Output of a DFT surrogate (not first-principles results):

| Compound | Symmetry | System | Theory | Remark | Ionization energy [eV] |
|---|---|---|---|---|---|
| tetragonal ThMnSbN(102) surface | P4/nmm | - | ML-PBEsol | - | 3.61 |
| monoclinic ScBiAl<sub>2</sub>O<sub>6</sub> (scandium bismuth aluminum oxide) | P2<sub>1</sub>/m | (10-1) facet | ML-r²SCAN | - | 5.69 |
| monoclinic Li<sub>4</sub>WO<sub>5</sub> (lithium tungsten oxide) | C2/c | (010) facet | ML-r²SCAN | - | 6.08 |
| tetragonal HgAl<sub>2</sub>GeN<sub>4</sub>(101) surface | I-42m | - | ML-r²SCAN | - | 5.41 |
| monoclinic TlBa<sub>2</sub>SbO<sub>6</sub>(31-1) surface | C2/m | - | ML-r²SCAN | - | 6.12 |
| monoclinic SmS<sub>2</sub> (samarium sulfide) | C2/m | (001) facet | ML-r2SCAN+rVV10 | 4f levels left out | 6.02 |
| rhombohedral Li<sub>2</sub>Pb<sub>3</sub>Br<sub>8</sub> (lithium lead bromide) | R-3m | (02-21) facet | ML-r2SCAN+rVV10 | - | 6.77 |
| orthorhombic CaMoO<sub>3</sub>(101) surface | - | - | ML-r²SCAN | - | 3.40 |
| tetragonal Fr<sub>2</sub>AsOF<sub>5</sub>(112) surface | I4mm | - | ML-r2SCAN+D4 | - | 6.41 |
| orthorhombic GdSbCr<sub>2</sub>O<sub>6</sub>(010) surface | Pmn2<sub>1</sub> | - | ML-r²SCAN | - | 5.10 |
| AgInSi2As4 | I-4 | (110) surface | ML-r²SCAN | - | 5.29 |
| AlPoBr | P21/c | (100) surface | ML-r2SCAN+rVV10 | - | 6.26 |
| LaAlO3 | Pnma | (102) surface | ML-r²SCAN | - | 6.29 |
| monoclinic CaWO<sub>4</sub> (calcium tungsten oxide) | P2/c | (010) facet | ML-r2SCAN+U | - | 7.67 |
| orthorhombic AgAuSc<sub>2</sub>O<sub>4</sub> (silver gold scandium oxide) | Pbcm | (010) facet | ML-r2SCAN+rVV10 | - | 5.38 |
| orthorhombic HfSnO<sub>3</sub> (hafnium tin oxide) | Pnma | (001) facet | ML-r2SCAN+rVV10 | - | 5.27 |
| tetragonal Sr<sub>3</sub>TiO<sub>5</sub> (strontium titanium oxide) | P4/ncc | (001) facet | ML-r²SCAN | - | 3.06 |
| monoclinic CsMg<sub>3</sub>Te<sub>3</sub> (cesium magnesium telluride) | C2/m | (001) facet | ML-r²SCAN | - | 2.71 |
| cubic ScN (scandium nitride) | F-43m | (110) facet | ML-r²SCAN | - | 3.80 |
| monoclinic Cu<sub>3</sub>F<sub>8</sub> (copper fluoride) | P2<sub>1</sub>/c | (12-1) facet | ML-r²SCAN | - | 8.82 |
| orthorhombic RbBaTaS<sub>4</sub> (rubidium barium tantalum sulfide) | Pnma | (100) facet | ML-r2SCAN+rVV10 | - | 5.02 |
| monoclinic C<sub>18</sub>H<sub>14</sub>N<sub>2</sub>O<sub>4</sub>Zn(110) surface | C2/c | - | ML-r²SCAN | - | 5.95 |
| tetragonal Sr<sub>2</sub>AgBS<sub>4</sub>(110) surface | I-4 | - | ML-r²SCAN | - | 4.81 |
| triclinic AlTaO<sub>4</sub> (aluminum tantalum oxide) | P-1 | (010) facet | ML-r2SCAN+rVV10 | - | 7.32 |
| orthorhombic Sn<sub>3</sub>As<sub>4</sub> (tin arsenide) | Pnma | (100) facet | ML-r²SCAN | - | 5.06 |
| monoclinic CuMoP<sub>2</sub>Se<sub>6</sub>(001) surface | C2 | - | ML-r2SCAN+rVV10 | - | 5.29 |
| tetragonal GeO<sub>2</sub>(110) surface | P4<sub>2</sub>/mnm | - | ML-r2SCAN+U+rVV10 | - | 8.20 |
| monoclinic C<sub>6</sub>H<sub>8</sub>CdClO<sub>3</sub>P(100) surface | C2/c | - | ML-r²SCAN | - | 6.19 |
| Ca3Y3InFe2O12 | Pnma | (001) surface | ML-r²SCAN | - | 4.89 |
| ZrWO2N2 | P21 | (001) surface | ML-r²SCAN | - | 7.09 |
| LiBaInTe2 | R3m | (01-12) surface | ML-r²SCAN | - | 4.11 |
| orthorhombic Au<sub>2</sub>Mo<sub>3</sub>O<sub>12</sub> (gold molybdenum oxide) | Pbcn | (010) facet | ML-r²SCAN | - | 8.49 |